A fitted model's guesses for real and hypothetical materials

- Na(110) on a Si-ended W5Si3-structured Mo5Si3(110) substrate: ML-r2SCAN+rVV10 (remark: this method failed a lab check) ideal work of separation 1.33 J m-2